Worth remembering: Hg₂I₁₀Zn₃ has an ML-estimated zero-frequency dielectric constant of 7.7.